Learned estimates of DFT results for materials that may not exist (not simulated directly)

According to ML-r2SCANh, BeCdSiGeAs$_{4}$ (space group P2) has a low-frequency dielectric constant of 13.

According to ML-r2SCAN+rVV10, a (001) slab of Ra$_{2}$Pd(AsO$_{4}$)$_{2}$ (space group C2/m) has a VBM depth below vacuum of 5.2 eV.

According to ML-r2SCAN+rVV10, InNTe3 (space group P-31m) has a directionally averaged lattice thermal conductivity κ$_{l}$ at room temperature for a monoisotopic composition (Peierls–Boltzmann equation, r2SCAN) of 1.6 W/(m K).

According to ML-r2SCAN+rVV10, monolayer PtTe2 on Sn(100) has an unrelaxed work of adhesion of 0.5 J/m2.

According to ML-DFT-r2SCAN, Ti2Rh3Zn (space group P4/mmm) has a shear modulus G of 65 GPa.

According to ML-r2SCAN+U+rVV10, TlSn$_{2}$VF$_{8}$ (space group P$\bar{1}$) has a predicted band gap E$_{g}$ of 1.8 eV.

At the ML-r2SCAN with HSE06's shift level, non-crystalline tellurium aluminum lead barium oxide (Te$_{0.5}$Al$_{0.19}$Pb$_{0.19}$Ba$_{0.12}$O$_{1.595}$) (remark: a learned potential made the glass; this method failed a lab check) shows a predicted E$_{g}$ (Tauc) of 3.6 eV.

At the ML-r2SCAN+rVV10 with HSE06 band edges level, ML ZrNCl/Rh(100) (remark: this method failed a lab check) shows an n-type SBH of 0.2 eV.

At the ML-DFT-r2SCAN level, Rh alloyed with F (T = 650 K) shows a grain-boundary segregation free energy ΔG$_{seg}$ of -1.4 eV.

According to ML-DFT-r2SCAN, amorphous La50Mg36S14 oxide (remark: a learned potential made the glass) has a formation energy per atom (ΔE$_{f}$) of -3.2 eV/atom.

At the ML-DFT-r2SCAN level, Cr in dilute solid solution in Pd (space group P6$_{3}$/mmc) shows a solution enthalpy referenced to the pure solute element of -0.6 eV.

According to ML-DFT-HSE06, In$_{2}$Ga$_{2}$Si$_{11}$C$_{11}$O$_{6}$ (space group P3m1) has a predicted band gap E$_{g}$ of 2.3 eV.

According to ML-r2SCAN with HSE06 band edges, N on O's site in Sr2Bi2O2Se3 (space group C2/m) (remark: further charges may be stable) has a trap level E$_{t}$ − E$_{v}$ (0/-1) of 0.2 eV.

At the ML-RPBE level, a (100) slab of Cr$_{3}$Fe (space group Pm$\bar{3}$n) shows an E$_{ads}$(H) from RPBE of -0.8 eV.

According to ML-DFT-r2SCAN, Y in dilute solid solution in bcc Sb has a solution enthalpy referenced to the pure solute element of -1.7 eV.

According to ML-DFT-r2SCAN, a neutral missing I atom in CsC$_{4}$O$_{3}$N$_{2}$H$_{4}$I (space group P$\bar{1}$) (I-rich conditions) has a defect formation enthalpy ΔH$_{f}$ of 2.6 eV.